A fitted model's guesses for materials that may not exist.

crystal, symmetry, system, functional, formation energy [eV]
Al2RuO5, Cmcm, "neutral O vacancy, O-rich", ML-r²SCAN, 3.73
In4SnO8, C2/m, "neutral O vacancy, O-rich", ML-HSE06, 3.61